* Nb2Ir9Si (P4/mmm): ML-r²SCAN estimated E$_{gap}$ 0.00 eV
* Sr5Zn8As3O14F13 (P-1), F migration by the interstitial mechanism, charge: -1, path: the easiest: ML-r²SCAN on a learned potential's paths E$_{mig}$ 0.36 eV